Machine-learning estimates, not calculations

[ML-predicted HSE06] ZrSiO4, Ga in interstitial configuration, q = +3, zircon-type: hopping barrier for long-range diffusion = 0.31 eV
[estimated HSE06] Si-I, complex formed by a substitutional vanadium atom and a native Si interstitial (remark: shallow levels aren't counted): transition level above valence band (+1/-1) = 0.84 eV
[estimated r2SCAN] CdTe (F-43m), Ca interstitial carrying total charge +2, zinc-blende: diffusion barrier = 0.94 eV
[ML-estimated HSE06] bulk hexagonal BN, complex of a Ca_B substitution and In replacing a B atom: energy lowering upon pairing, Ca_B(0) + In_B(0) → Ca_B–In_B(0) = 0.96 eV
[ML-HSE06] hexagonal GaN, In at a site normally held by Ga and the Nb_Ga substitutional defect side by side: binding energy (positive if they attract) (In_Ga(0) + Nb_Ga(+2) → In_Ga–Nb_Ga(+2)) = 0.09 eV
[ML-predicted HSE06] wurtzite AlN, Li at a site normally held by Al paired with Se at a site normally held by N at nearest-neighbour distance: binding energy of the neutral pair = 5.91 eV
[ML-HSE06] θ-Al2O3, As on Al's site next to Mg on Al's site: binding energy evaluated at the valence band's top = 0.35 eV
[estimated HSE06] monoclinic HfO2, As atom occupying a Hf site paired with substitutional Ni on the Hf sublattice: binding energy (positive if they attract) (As_Hf(-3) + Ni_Hf(-2) → As_Hf–Ni_Hf(-5)) = -0.67 eV